formula & space group & case & theory & result \\
\hline
(20$\bar{2}$1)-oriented SiI$_{2}$ surface & P6$_{3}$/m, No. 176 & - & ML-r2SCAN+rVV10 & ionisation energy 5.56 eV \\
CsVZnS$_{4}$ & Imma, No. 74 & - & ML-DFT-HSE06 & estimated E$_{g}$ 1.64 eV \\
AlGe3N5 & P21 & (121) surface, from the bulk band edges & ML-DFT-r2SCAN & ionisation energy 6.49 eV \\
CsNb$_{3}$O$_{8}$ & P2$_{1}$/c, No. 14 & - & ML-DFT-r2SCAN & κ$_{L}$ (avg., isotopically pure, 300 K, r2SCAN-BTE) 1.57 W/m-K \\